Q: What does ML-r²SCAN give for amorphous Ge0.46Te0.32In0.22 (remark: a learned potential made the glass)?
A: The DC dielectric constant is 29.6.

Task: estimate the ML-HSE result for Ta3TlZnPb3O12 [No. 123].
Answer: clamped-ion dielectric permittivity ε(∞) 5.56

Task: estimate the ML-HSE result for AlV2Te4 [No. 227].
Answer: estimated bandgap 0.05 eV

Q: What does ML-r²SCAN with HSE06 band edges give for a Mn_{Zn} center in zinc oxide (ZnO) [No. 186] (under the most favorable growth conditions for the defect) (remark: further charges may be stable)?
A: The energy of defect formation with the Fermi level at the gap centre is -0.17 eV.